Estimates, from a fitted model

ErPS — ML-estimated bulk modulus B: 100 GPa
For comparison, Au0.04Pt0.96Te2 has an ML-estimated incompressibility of 64 GPa.
entry: BiZn0.92Ga0.08O3 | ML-estimated incompressibility | 74 GPa
Similarly, the ML-estimated bulk modulus of HfC2O5 is 56 GPa.
props['PZn']['ML-estimated bulk modulus'] = '79 gigapascals'
Does anyone have the ML-estimated bulk modulus of CrGa4Bi2PbO13 handy?
It's 55 GPa.
Example 2.3. EuAlP2 has an ML-estimated bulk modulus of 68 GPa.
NiFe2S4's room-temperature ML-estimated bulk modulus is 80 gigapascals.